Estimates, from a fitted model

For each compound: ML-estimated band gap [eV]; ML-estimated static dielectric constant
Tl4Cs9(AlS3)4, 2.88, 10.6
ordered Cs0.5Rb0.5FSe4, 2.05, 9.5
CsSe2Tl (R3m, No. 160), 1.68, 10.2
Cu2Sn0.16Si0.84S3, 2.02, 10.1
Rb4Ge3Bi6O17, 3.09, 21.0
AgLaGeSe4, 1.93, 14.0
K2Na3ScTe4, 2.16, 9.4
Sm0.1Ho1.9Sn2O7, 4.84, 18.2
Rb0.56K0.44Cl, 8.20, 4.95
Si2.95Hf0.05N4, 5.26, 8.3
AsK0.45Na0.55Se2, 1.90, 13.3
Rb2Cd2PdBr8, 2.15, 7.4
BaTl2GeS4, 2.55, 19.2
YbLi2.95P9.05, 0.96, 13.5
Cd3ErS6Sc (R-3c, No. 167), 2.31, 16.8
CuBr2O6, 2.82, 6.7
Cs2Ti6O13, 3.28, 31.9
GeS0.21Se0.79, 1.25, 22.0
RbYTe3O8, 3.51, 16.9
Bi6O12S (R-3, No. 148), 3.14, 35.7
PPtSb, 0.27, 25.3
LaGa3B4O12, 5.97, 12.4
BiI0.87Br0.13O, 1.70, 38.7
Be0.66Zn0.34O, 6.22, 8.6